AlTaO4 (space group C2/c), (100) surface, from the bulk band edges by ML-HSE -> ionization potential 8.84 eV
Ni2PtTe4 (space group Imma, No. 74) by ML-r²SCAN -> predicted E_gap 0.00 eV
Na20Hf2Mn3Se20 (space group R3m, No. 160) by ML-HSE -> predicted E_gap 0.43 eV
single-layer BiOCl on a Sc(0001) electrode by ML-r²SCAN+rVV10 -> unrelaxed W_sep 5.37 J/m2
glassy HfO2–WO3–GeO2 (37 mol% HfO2, 32 mol% WO3, 31 mol% GeO2) by ML-r²SCAN+rVV10 (remark: a learned potential made the glass) -> ΔEf -2.56 eV/atom
AgGaSe2 (space group P3), (11-22) surface by ML-r²SCAN+rVV10 -> ionization potential 5.74 eV
two-layer MoMnTeO6 slab by ML-r²SCAN+rVV10 (remark: this method failed a lab check) -> work of adhesion (Wad) 0.541 J/m2
glassy Ge14As15Sb36Te24S11 (at.%) by an ML model of a learned potential -> density 5.41 g/cc